# Estimates from a network trained on simulations for possibly hypothetical materials

non-crystalline Si45N28H27 (ρ = 2.368 g/cm³) / ML-r2SCAN+rVV10 (remark: a learned potential made the glass) / formation energy: -0.44 eV/atom
Tc in Ta at 500 K / ML-r2SCAN / free energy of segregation to grain boundaries: -0.20 eV
tetragonal Ag2WTe4 (I-42m), W-site Os / ML-r2SCAN+rVV10 with HSE06 band edges (remark: further charges may be stable) / transition level above valence band (+1/0): 0.23 eV
crystalline Ag3Ni deposited on a-Al2O3, interfacial oxygen 7 nm⁻² / ML-r2SCAN (remark: a learned potential made the glass) / unrelaxed work of separation: 2.33 J/m²
non-crystalline Si0.75Ga0.25O0.479N0.93 / ML-r2SCAN with HSE06's shift (remark: a learned potential made the glass; this method failed a lab check) / predicted Tauc gap: 4.26 eV
non-crystalline (SiO2)0.793(La2O3)0.149(SrO)0.057 / ML-r2SCAN (remark: a learned potential made the glass) / predicted gap with tail states: 4.52 eV
monoclinic ZrS3 (P2_1/m), S-site P / ML-DD-RSH-CAM (remark: further charges may be stable) / transition level above valence band (0/-1): 1.45 eV
rhombohedral Na6BaSn2O6 (R-3) / ML-r2SCAN / electronic permittivity: 3.68
amorphous La79Hf21 oxide / ML-r2SCAN+rVV10 (remark: a learned potential made the glass) / Young's modulus: 87 GPa
a-AlScO3/SiGe gate stack / ML-r2SCAN with hybrid band edges (remark: a learned potential made the glass; this method failed a lab check) / electron barrier: 2.22 eV
BaB2S6 (Cmce), at 300 K / ML-r2SCAN+rVV10 / isotopically pure lattice thermal conductivity: 1.53 W/(m K)
CaHf2Sb4Rh2 (I4/mmm) / ML-r2SCAN / plasma frequency: 3.51 eV
TiAl2/ZnO (0001) stack / ML-r2SCAN with HSE06 band edges (remark: this method failed a lab check) / electron barrier: -0.80 eV
junction between SrSnO3 and BaHf0.5Sn0.5O3, pseudomorphic on YLuO3(001) / an ML model of a dielectric-dependent hybrid + spin-orbit coupling (remark: this method failed a lab check) / hole barrier from the first layer into the second: -0.10 eV
monoclinic SrMnGe2 (P2_1/m), (1 0 3) surface / ML-r2SCAN / work function: 3.49 eV
SbInO3 (P-1) / ML-HSE06 / predicted band gap: 3.06 eV